Surrogate-model predictions

When CoAl(110) grown on Pt2Si(101) is calculated with ML-predicted r2SCAN+rVV10, the work of separation is 3.11 J/m².
When PtGe2(010) grown on Ba3TiS5(001) is calculated with ML-predicted r2SCAN+rVV10 (remark: this method failed a lab check: work of separation), the work of separation is 0.96 J/m².
We ran ML-predicted r2SCAN+rVV10 on Ba2ZnSb2(011) grown on BaPdS2(110) and found that its work of separation is 0.71 J/m².
When hexagonal NbN(10-10) grown on PrAlO3(10-14) is calculated with ML-predicted r2SCAN+rVV10 (remark: this method failed a lab check: work of separation), the work of separation is 1.39 J/m².
When RbLaO2(10-14) grown on KPrS2(10-14) is calculated with ML-predicted r2SCAN+rVV10, the work of separation is 0.58 J/m².
We ran ML-predicted r2SCAN+rVV10 on Fm-3m Pt(111) on P-3m1 CaMg2N2(0001) (remark: this method failed a lab check: work of separation) and found that its work of separation is 2 J/m².
We ran ML-predicted r2SCAN+rVV10 on YMg(100) grown on SrNbO3(010) and found that its work of separation is 2.04 J/m².
When Pt(100) grown on ZrTe(11-20) is calculated with ML-predicted r2SCAN+rVV10, the work of separation is 3.55 J/m².
We ran ML-predicted r2SCAN+rVV10 on RbSmS2(11-20) grown on AgScSe2(10-10) and found that its work of separation is 0.72 J/m².
We ran ML-predicted r2SCAN+rVV10 on Al(111) grown on Ni(110) and found that its work of separation is 4.62 J/m².
We ran ML-predicted r2SCAN+rVV10 on ZrMo2(100) grown on Gd3NbO7(010) (remark: this method failed a lab check: work of separation) and found that its work of separation is 2.03 J/m².
We ran ML-predicted r2SCAN+rVV10 on ThIr5(10-10) grown on NiGe(101) and found that its work of separation is 3.59 J/m².